Learned estimates of DFT results for materials that may not exist (not calculations).

We ran ML-r2SCAN+rVV10 on the RbLuO2(0001)/Cr2O3(01-12) interface (remark: this method failed a lab check) and found that its work of separation is 0.39 J/m². We ran ML-DFT-r2SCAN on the (100) surface of brüggenite (Ca(IO3)2·H2O) and found that its ionization energy is 7.02 eV. When a neutral N-site vacancy in Ra3InN3 (Pnma) (N-rich conditions) is calculated with ML-DFT-r2SCAN, the defect formation energy is 0.39 eV. When a neutral La-site vacancy in LaIrSi3 (I4mm) (La-rich conditions) is calculated with ML-DFT-r2SCAN, the defect formation energy is 4.72 eV. We ran ML-r2SCAN+rVV10 on Co3Ir (P6_3/mmc) and found that its energy of formation is 0.01 eV/atom. We ran ML-BEEF-vdW, on RPBE's structures on the (110) Ca4As3 surface (Pbam) and found that its adsorption energy of O by BEEF-vdW is -0.90 eV. We ran ML-DFT-r2SCAN on Ti3In/a-ZrO2 (remark: a learned potential made the glass) and found that its unrelaxed work of separation is 3.35 J/m². When NiGe2O6 (Pnnm) is calculated with ML-DFT-HSE06, the predicted band gap is 2.04 eV.